ML estimates for real and hypothetical materials

- Ag2SnGeS4 [Ama2], (001) surface, from the bulk band edges: ML-r2SCAN+rVV10 ionization potential (IP) 5.48 eV
- Sn3Ba2O8 [No. 12], (100) slab, from the bulk band edges: ML-r²SCAN ionization potential (IP) 3.09 eV
- Ba2Sr(O2)3 [P63mc], (10-10) surface, from the bulk band edges: ML-HSE ionization potential (IP) 4.52 eV
- ZrAg2Rb2SeS3 [No. 1], (101) slab, from the bulk band edges: ML-r2SCAN+rVV10 ionization potential (IP) 4.60 eV
- NiP10 [P-1], (011) surface, from the bulk band edges: ML-r2SCAN+rVV10 ionization potential (IP) 5.25 eV
- Ti7SiO16 [Pc], (100) surface, from the bulk band edges: ML-HSE ionization potential (IP) 8.63 eV
- CsSH [No. 87], (101) slab, from the bulk band edges: ML-HSE ionization potential (IP) 5.14 eV
- KScC2O6 [No. 167], (10-14) slab, from the bulk band edges: ML-HSE ionization potential (IP) 7.57 eV
- Ni2CaO3 [P-3m1], (10-12) surface, from the bulk band edges: ML-HSE ionization potential (IP) 5.09 eV
- InGeTe3 [P-31m], (10-11) surface, from the bulk band edges: ML-r2SCAN+rVV10 ionization potential (IP) 5.43 eV
- Sr2MnWO6 [P21/c], (001) surface, from the bulk band edges: ML-HSE ionization potential (IP) 3.76 eV
- BAsS4 [No. 23], (010) slab, from the bulk band edges: ML-r2SCAN+rVV10 ionization potential (IP) 6.14 eV
- CoHfSb [No. 216], (100) slab, from the bulk band edges: ML-r²SCAN ionization potential (IP) 4.22 eV
- TiY2O5 [No. 122], (211) slab, from the bulk band edges: ML-r²SCAN ionization potential (IP) 6.36 eV
- NbSr2O3N [No. 63], (001) slab, from the bulk band edges: ML-r²SCAN ionization potential (IP) 4.68 eV
- MgFrH3 [No. 166], (10-11) slab, from the bulk band edges: ML-HSE ionization potential (IP) 4.28 eV
- BaHo2PdO5 [P4/mbm], (110) surface, from the bulk band edges: ML-r²SCAN (remark: 4f levels left out) ionization potential (IP) 3.24 eV
- YSm9Sb2Se6S12 [No. 11], (001) slab, from the bulk band edges: ML-r2SCAN+rVV10 (remark: 4f levels left out) ionization potential (IP) 5.76 eV
- Y2CaS4 [No. 62], (001) slab, from the bulk band edges: ML-r²SCAN ionization potential (IP) 6.10 eV
- C13H15NO4 [No. 2], (011) slab, from the bulk band edges: ML-HSE ionization potential (IP) 5.98 eV
- BeSr2As2 [No. 72], (110) slab, from the bulk band edges: ML-r2SCAN+rVV10 ionization potential (IP) 2.36 eV
- ordered Na0.5Li0.5Al2Tl2F13 [No. 136], (102) slab, from the bulk band edges: ML-r²SCAN ionization potential (IP) 10.33 eV
- Ti8Li4Ge3O24 [No. 15], (010) slab, from the bulk band edges: ML-HSE ionization potential (IP) 8.48 eV
- MgAuLaSe3 [No. 11], (100) slab, from the bulk band edges: ML-r²SCAN ionization potential (IP) 5.17 eV
- Cs2Se2O7 [C2/c], (11-1) surface, from the bulk band edges: ML-HSE ionization potential (IP) 8.07 eV
- NbVO5 [Pnma], (101) surface, from the bulk band edges: ML-HSE ionization potential (IP) 9.93 eV
- AuLaS3 [No. 57], (110) slab, from the bulk band edges: ML-HSE ionization potential (IP) 5.93 eV
- Sr3SnS4 [R3m], (10-17) surface, from the bulk band edges: ML-r²SCAN ionization potential (IP) 3.82 eV
- Cd2MgSe3 [No. 44], (110) slab, from the bulk band edges: ML-r2SCAN+rVV10 ionization potential (IP) 6.23 eV
- SrAsO3 [No. 2], (100) slab, from the bulk band edges: ML-r²SCAN ionization potential (IP) 6.16 eV
- HgBr [No. 139], (001) slab, from the bulk band edges: ML-HSE ionization potential (IP) 6.75 eV
- SnAl2S4 [No. 56], (110) slab, from the bulk band edges: ML-r²SCAN ionization potential (IP) 5.86 eV